Approximate values: calculated results with some random noise added.

Question: For Ga2AsSb(001) contacted by Ru (remark: this method failed a lab check: a barrier's change between two contacts on one III–V crystal; this method failed a lab check: a barrier's change between two nitrides or other such compounds on Si or Ge), what is the electron barrier in approximate r²SCAN with HSE06 band edges? Answer: 0.12 eV.
Question: For a NbC(100) contact to monolayer PdS2 (remark: this method failed a lab check: a barrier's change between two contacts, against spectra), what is the electron barrier in approximate r²SCAN+rVV10 with HSE06 band edges? Answer: 0.4 eV.
The electron barrier that approximate r²SCAN with HSE06 band edges assigns to AlAs(001) contacted by Sr (remark: this method failed a lab check: a barrier's change between two contacts on one III–V crystal; this method failed a lab check: a barrier's change between two nitrides or other such compounds on Si or Ge) is about 0.7 eV.
Within the approximate r²SCAN with hybrid band edges approximation, the electron barrier for a-La0.7Ta0.3O1.8 on a GaN substrate (remark: a learned potential made the glass; this method failed a lab check: barrier for electrons) takes the value about 2.1 eV.
For a W5Si3(100) (I4/mcm)/ZnWO4(010) (P2/c) Schottky contact (remark: this method failed a lab check: a barrier's change between two metals on one substrate), the electron barrier at the approximate r²SCAN+rVV10 with HSE06 band edges level of theory is about 0.07 eV.
The approximate r²SCAN with HSE06 band edges data give the electron barrier for Si(100) contacted by TaSi2, with S segregated at the interface (remark: this method failed its lab check) as about 0.48 eV.
With approximate r²SCAN with HSE06 band edges, the electron barrier for VSi2 on Si(001), with segregated P (remark: this method failed its lab check) is 0.78 eV.
Approximate r²SCAN+rVV10 with HSE06 band edges | a Pt(111) (Fm-3m)/SrMg2As2(0001) (P-3m1) Schottky contact (remark: this method failed a lab check: a barrier's change between two metals on one substrate) | electron barrier | 0.63 eV
For a TiN(100) (Fm-3m)/ZrSe3(001) (P21/m) Schottky contact (remark: this method failed a lab check: a barrier's change between two metals on one substrate), the electron barrier at the approximate r²SCAN+rVV10 with HSE06 band edges level of theory is about 0.25 eV.
For the electron barrier of LiF(001) covered by Sc(0001), approximate r²SCAN+rVV10 with HSE06 band edges yields about 4.0 eV.
Going by approximate r²SCAN with HSE06 band edges, the electron barrier for WIr3 on InP(001) (remark: this method failed its lab check) should be 0.05 eV.
[approximate r²SCAN+rVV10 with HSE06 band edges] The electron barrier for YF3(001) covered by Al3Sc(111) is about 3.1 eV.
Here the electron barrier for an AuAl2(111) contact to monolayer h-BN is given by approximate r²SCAN+rVV10 with HSE06 band edges as about 2.4 eV.
